Estimates, from a fitted model

Table. ML-estimated thermal conductivity [W/(m K)].
NbCo0.98Fe0.02Sn = 9
GaNaS₂ = 3.5
HfTe₀.₄S₁.₆ = 3.8
SrSb₂Be₂ = 6.7
SnNdCsS₄ = 0.9
Pt₀.₈₈Au₀.₁₂ = 59
FeSr₂P = 2.3
ScYLi₂F₈ = 4.3
Al₄S₃ = 3.3
Ca₀.₉₄Mg₀.₀₆CO₃ = 2.4
Ga₅Ce₃O₁₂ = 4.1
cubic Hf₃S₃O₄ (I4̄3d, no. 220) = 4.2
Cl₁₂La₁₄NbSb₂₂ = 5.8
CuBaC₂O₆ = 2.2
ZnP = 3.1
SnCr₂Se₄ = 1.4